compound	symmetry	theory	mean electron effective mass [electron masses]
BaMg(O2)2	P4/mmm	ML-DFT (r2SCAN)	0.73